Surrogate-model predictions

Within ML-predicted r2SCAN+rVV10, P4/mmm TaRu(110) on P63mc GaN(10-10) (remark: this method failed a lab check: work of separation) is found to have a work of separation of 3.25 J/m².
Within ML-predicted r2SCAN+rVV10, cubic Ca3SnO (110) with a monoclinic As2Se3 (010) overlayer is found to have a work of separation of 1.35 J/m².
orthorhombic Y3TaO7 (010) with a tetragonal BaO2 (001) overlayer was studied in ML-predicted r2SCAN+rVV10, where its work of separation equals 0.75 J/m².
Within ML-predicted r2SCAN+rVV10, orthorhombic YGe3 (021) with a cubic Ca (110) overlayer is found to have a work of separation of 2.01 J/m².
cubic Rb2Se (110) with a tetragonal Cu2WS4 (001) overlayer was studied in ML-predicted r2SCAN+rVV10, where its work of separation equals 0.27 J/m².
cubic Cu3Au (100) with a hexagonal Ta5N6 (0001) overlayer was studied in ML-predicted r2SCAN+rVV10, where its work of separation equals 2.63 J/m².
tetragonal FePt (101) with a hexagonal NbAu2 (11-20) overlayer was studied in ML-predicted r2SCAN+rVV10, where its work of separation equals 3.74 J/m².
Within ML-predicted r2SCAN+rVV10, α-B6O (0001) with a β-TeO3 (01-12) overlayer is found to have a work of separation of 4.86 J/m².
cubic Ir (111) with a hexagonal WC (10-11) overlayer was studied in ML-predicted r2SCAN+rVV10, where its work of separation equals 5.13 J/m².
Within ML-predicted r2SCAN+rVV10, hexagonal GaS (0001) with a bcc Cs (110) overlayer (remark: this method failed a lab check: work of separation) is found to have a work of separation of 0.57 J/m².
orthorhombic ScAlN2 (100) [wurtzite (11-20)] with an orthorhombic Ag3Sn (001) overlayer was studied in ML-predicted r2SCAN+rVV10 (remark: this method failed a lab check: work of separation), where its work of separation equals 1.24 J/m².
Within ML-predicted r2SCAN+rVV10, P-6m2 WN(10-10) on Fm-3m Co2FeAl(110) is found to have a work of separation of 2.78 J/m².
Within ML-predicted r2SCAN+rVV10, NaCl-type NdSb (100) with a tetragonal Ni3P (100) overlayer is found to have a work of separation of 2.3 J/m².
Within ML-predicted r2SCAN+rVV10, rutile RuO2 (110) with a hexagonal HfB2 (10-11) overlayer is found to have a work of separation of 3.07 J/m².
orthorhombic BaMgF4 (010) with a CrB-type TaB (010) overlayer was studied in ML-predicted r2SCAN+rVV10 (remark: this method failed a lab check: work of separation), where its work of separation equals 0.7 J/m².
CuZn (110) on top of LiGaO2 (100) was studied in ML-predicted r2SCAN+rVV10 (remark: this method failed a lab check: a work of adhesion's change between two substrates), where its work of separation equals 1.59 J/m².